Compound	Symmetry	Method	Largest thickness-shear coupling k² [%]
SrThTeO6	P312, no. 149	ML-DFT-r2SCAN	1.2
Ag2Al2OSe3	C2, no. 5	ML-r2SCAN+rVV10 and r2SCAN	7.0
Ge2SeTe	Pmc21, no. 26	ML-r2SCAN+rVV10 and r2SCAN	29.9
ZnHgSn2P4	I-4, no. 82	ML-r2SCAN+rVV10 and r2SCAN	0.2
C22H12S2	P1, no. 1	ML-DFT-r2SCAN	3.3
Ca2BTeSe2	P65, no. 170	ML-DFT-r2SCAN	1.1
Hf2Au2InSb	I-42d, no. 122	ML-DFT-r2SCAN	0.4
Ba2BiIn3O8	R3m, no. 160	ML-DFT-r2SCAN	7.8
Ag2ScInTe4	I-4, no. 82	ML-r2SCAN and HSE06	1.0
BaLa2NiO5	P21, no. 4	ML-r2SCAN+U	3.6
Sr3Cr4B2O18	P21, no. 4	ML-DFT-r2SCAN	1.5
Mg2ZnO3	Cmc21, no. 36	ML-DFT-r2SCAN	27.4